# Machine-learning estimates for real and hypothetical materials (not simulated directly)

WRe2OsC2 [Pmc21] | ML-r2SCAN meta-GGA | mean linear thermal expansion at 300 K: 4.3 ppm/K
Sc$_{29}$Al$_{35}$ [I4/m] | ML-r2SCAN meta-GGA | predicted band gap: 0.00 eV
CrSn [P4$_2$/mmc] | ML-r2SCAN meta-GGA | predicted band gap: 0.00 eV
Y2MgGeO6 [R3] | ML-r2SCAN meta-GGA | mean electron effective mass: 0.53 m_e